Estimates, from a fitted model

So the ML-estimated thermal conductivity of RbCr5Te8 is 1.42 W/(m K).

So the ML-estimated modulus of elasticity of CsFeZnS3 is 40 GPa.